Estimates from a network trained on simulations for materials that may not exist (not calculations).

According to ML-r²SCAN+rVV10 with HSE06 band edges, the P4/mmm MnAl (001)/I-42d ZnSnSb2 (110) contact (remark: this method failed a lab check) has a ΦBn of 0.26 eV.

At the ML-r²SCAN+rVV10 with HSE06 band edges level, the Pnma Cr3C2 (001)/Fm-3m LiF (100) contact (remark: this method failed a lab check) shows a ΦBn of 5.07 eV.

At the ML-r²SCAN+rVV10 with HSE06 band edges level, the Fd-3m ScNi2 (100)/Ia-3 Lu2O3 (110) contact (remark: this method failed a lab check) shows a ΦBn of 1.32 eV.

At the ML-r²SCAN+rVV10 with HSE06 band edges level, the Fd-3m PrPt2 (110)/P-3m1 HfS2 (0001) contact (remark: this method failed a lab check; 4f levels left out) shows a ΦBn of 0.24 eV.

At the ML-r²SCAN+rVV10 with HSE06 band edges level, the Pnma Co2Si (001)/R-3m CdCN2 (01-12) contact (remark: this method failed a lab check) shows a ΦBn of 1.97 eV.

According to ML-r²SCAN+rVV10 with HSE06 band edges, the Pm-3n Nb3Sn (110)/Cm ScAl3N4 (010) [wurtzite (11-20)] contact (remark: this method failed a lab check) has a ΦBn of 2.09 eV.

At the ML-r²SCAN+rVV10 with HSE06 band edges level, the Fd-3m LaRh2 (111)/P63/mmc SrCuAs (10-10) contact (remark: this method failed a lab check) shows a ΦBn of 0.59 eV.

According to ML-r²SCAN+rVV10 with HSE06 band edges, the R-3m HgIn (01-12)/Cmcm BaCu4S3 (010) contact (remark: this method failed a lab check) has a ΦBn of 0.12 eV.